Estimates for ideal, clean interfaces

According to ML-predicted r²SCAN+rVV10, Pm-3m TiRu(100) on Pnnm NiSb2(101) has a work of interfacial separation of 2.83 J m-2.